# Predictions of a model fitted to DFT for materials that may not exist (not first-principles results)

Formula  Space group  Method  ν$_d$
CAsOF$_7$  P2$_1$/m  ML-r²SCAN shifted to the HSE06 gap  95
K2O(SeO3)2  Pba2  ML-r²SCAN+rVV10 shifted to the HSE06 gap  43
Cs$_3$Si$_4$Cl$_3$F$_{16}$  P2$_1$  ML-r²SCAN shifted to the HSE06 gap  86
In$_2$NiF$_6$  Fm-3m  ML-r²SCAN+U shifted to the HSE06 gap  22